Rough figures, taken from calculations and perturbed at random

At the approximate r2SCAN level, migration of interstitial sulfur in SiC (F-43m) (3C, charge +2) shows a migration barrier (in all three dimensions) of 2.38 eV.
At the approximate HSE06 level, Ba on the Hf sublattice with the C_O substitutional defect as its nearest neighbour in monoclinic HfO2 (remark: the host may rearrange around Ba_Hf–C_O(+4); Ba_Hf–C_O(+4) may not be converged; the host may rearrange around C_O(+6); C_O(+6) may not be converged) shows a binding energy of the pair in charge state +4 of 4.35 eV.